{"formula": "Tl2Cu4B6HPd5Pt12", "sg": "#123", "xc": "ML-PBEsol", "estimated band gap [eV]": 0.00}
{"formula": "Tb2Co7B3", "sg": "#191", "xc": "ML-r²SCAN", "bulk modulus [GPa]": 178}
{"formula": "tantalum containing dissolved tellurium at 550 kelvin", "xc": "ML-r²SCAN", "free energy of segregation to grain boundaries [eV]": -0.96}
{"formula": "a-SiO2/a-HfO2 interface with Bi–Ca oxide interlayer (cation ratio 50:50)", "xc": "ML-r²SCAN", "remark": "a learned potential made the glass; this method failed a lab check; the HfO2 is largely crystalline", "threshold shift [V]": -0.878}
{"formula": "Cu3Ni2Sn2Pd3", "sg": "#1", "case": "(010) slab", "xc": "ML-r²SCAN", "work function [eV]": 4.66}
{"formula": "CuTlO2", "sg": "#194", "case": "H_i, in the growth that favours it most", "xc": "ML-r2SCAN with HSE06 band edges", "remark": "further charges may be stable", "formation energy with Fermi level in mid gap [eV]": 0.68}
{"formula": "Rb3La8Al4N10O4", "sg": "P-42m", "xc": "ML-HSE06", "estimated band gap [eV]": 0.00}
{"formula": "Ga4SnS4", "sg": "#205", "xc": "ML-HSEsol", "remark": "without LO-TO splitting", "highest zone-center phonon frequency [cm⁻¹]": 369}